Surrogate-model predictions

According to ML-predicted r²SCAN+rVV10, a film of BiF3(010) on hexagonal BN(0001) has a work of separation of 0.3 J/m².
At the ML-predicted r²SCAN+rVV10 level, P6/mmm LaCu2(10-10) on P4/mcc NbTe4(100) shows a work of separation of 2.1 J/m².